Surrogate-model predictions

formula & case & method & pairing energy for Cd$_{\mathrm{Hf}}^{0}$ + In$_{\mathrm{Hf}}^{0}$ -> (Cd$_{\mathrm{Hf}}$–In$_{\mathrm{Hf}}$)$^{0}$ (positive if bound) [eV] \\
\hline
m-HfO$_{2}$ & indium substitutional on hafnium next to a cadmium substitutional on hafnium & ML-estimated DFT-HSE06 & 0.77 \\